# Approximate values from a learned model (not first-principles results)

Within ML-r²SCAN+rVV10 with HSE06 band edges, the Mo self-interstitial (Moᵢ) in WMoS₄ in No. 35 (remark: further charges may be stable) is found to have a (0/-) CTL above the VBM of 1.22 eV.
A S-site vacancy (V_S) in La₂SeS₂ in No. 71 was studied in ML-DD-RSH-CAM (remark: further charges may be stable), where its (+/0) CTL above the VBM equals 3.08 eV.
Zn₂MnBr₄At₂ in No. 146 was studied in ML-r²SCAN+rVV10, where its hole effective mass equals 2.23 m₀.
amorphous aluminum indium tin oxide (Al₀.₄₆In₀.₃₅Sn₀.₁₉O₁.₅₉₅) was studied in ML-r2SCAN (remark: a learned potential made the glass), where its static relative permittivity εr equals 12.4.